* LuAlAg [P63/mmc]: ML-r2SCAN meta-GGA minimum unscreened plasma energy over polarizations 4.78 eV
* CoSbTe [P21/c, monoclinic]: ML-r2SCAN meta-GGA minimum unscreened plasma energy over polarizations 1.49 eV
* PtZr2Al [Cmcm, orthorhombic]: ML-r2SCAN meta-GGA minimum unscreened plasma energy over polarizations 2.48 eV
* Sn9Ni2Y3 [Immm, orthorhombic]: ML-r2SCAN meta-GGA minimum unscreened plasma energy over polarizations 2.50 eV
* Ba4Pr3Si6Ir7 [I4/mmm, tetragonal]: ML-r2SCAN meta-GGA minimum unscreened plasma energy over polarizations 1.29 eV
* Ga9Ru3Y2 [Cmcm, orthorhombic]: ML-r2SCAN meta-GGA minimum unscreened plasma energy over polarizations 2.17 eV
* MnCu2Zn [Fm-3m]: ML-r2SCAN meta-GGA minimum unscreened plasma energy over polarizations 7.52 eV
* La3Co2Zn9 [Immm]: ML-r2SCAN meta-GGA minimum unscreened plasma energy over polarizations 2.23 eV
* Nb3Si3MoPt [Pm]: ML-r2SCAN meta-GGA minimum unscreened plasma energy over polarizations 2.38 eV
* AuIr2Hf3 [P4/mmm, tetragonal]: ML-r2SCAN meta-GGA minimum unscreened plasma energy over polarizations 3.20 eV
* Nb2Pd9Al [P4/mmm]: ML-r2SCAN meta-GGA minimum unscreened plasma energy over polarizations 1.92 eV
* Sc4Sb3Te [I4/mmm]: ML-r2SCAN+rVV10 minimum unscreened plasma energy over polarizations 3.26 eV
* Mg6Ta3Nb6Co3N16 [P2/m]: ML-r2SCAN meta-GGA minimum unscreened plasma energy over polarizations 0.92 eV
* Ca2GeAu4Pd3 [P-4m2, tetragonal]: ML-r2SCAN meta-GGA minimum unscreened plasma energy over polarizations 3.58 eV
* Al5Sc4Sr [P4/mmm, tetragonal]: ML-r2SCAN meta-GGA minimum unscreened plasma energy over polarizations 1.66 eV
* GaRhAg2 [R-3m, rhombohedral]: ML-r2SCAN meta-GGA minimum unscreened plasma energy over polarizations 4.80 eV